Surrogate-model predictions

m-HfO<sub>2</sub>, Sc<sub>Hf</sub>–Mo<sub>Hf</sub> complex | ML-estimated HSE | pairing energy for (Mo<sub>Hf</sub>-Sc<sub>Hf</sub>)<sup>2-</sup> formed from Mo<sub>Hf</sub><sup>1-</sup> + Sc<sub>Hf</sub><sup>1-</sup> (positive = bound) -0.19 eV